According to ML-DFT (r2SCAN), tetragonal Ni9Rb2Sn (P4/mmm) has an interband ε2 (0.75 eV) of 40.3.
At the ML-r2SCAN+rVV10 level, a (011) slab of orthorhombic N4SnSr2 (Pnma) (from the bulk band edges) shows an electron affinity of 1.74 eV.